Machine-learning estimates, not calculations

At the ML-DFT (r2SCAN) level, vanadium diffusing interstitially in silica (space group No. 154) (α-quartz, q=0) shows a migration barrier of 0.81 eV.
According to ML-predicted r2SCAN, Mo on interstitial sites, q = +2 in diamond has a hopping barrier for long-range diffusion of 3.3 eV.
At the surrogate HSE06 level, the interstitial Se atom, q = 0 in fluorite CaF2 shows a migration enthalpy of 0.72 eV.
At the estimated r2SCAN level, Be_Hf + V_Hf complex [-6] in HfO2 (monoclinic) shows a kinetic barrier to long-range diffusion of 1.98 eV.